Task: estimate the ML-r2SCAN result for V_O[0] in CuInO2 [P63/mmc] (O-rich regime).
Answer: formation energy E_f 4.20 eV